Surrogate-model predictions

estimated r²SCAN+rVV10 gives an YAg(100)/NdPt2(110) junction a work of separation (WoS) of 3.6 J/m².
estimated r²SCAN+rVV10 predicts that a Rb2SnCl6(111)/tetragonal HfO2(101) junction has a work of separation (WoS) of 0.5 J/m².